Predictions of a model fitted to DFT for known or invented materials (not calculations):

With ML-r²SCAN+rVV10, we obtain for the (122) surface of GaGe2Zn in Pmn21 a surface energy γ of 0.94 J/m2.

With ML-r²SCAN with hybrid band edges, we obtain for the a-Ta0.9Nb0.1O2.14N0.24/1L-MoSe2 interface (remark: a learned potential made the glass; this method failed a lab check) an electron tunneling barrier of 0.41 eV.

Calculations on amorphous 41.9Al2O3·44.1MgO·5.1Ta2O5·8.8TiO2 with an ML model of a learned potential yield a mass density (ρ) of 3.50 g/cc.

With ML-r²SCAN+rVV10, we obtain for amorphous Hf94Ti6 oxide (remark: a learned potential made the glass) a mass density (ρ) of 9.22 g/cc.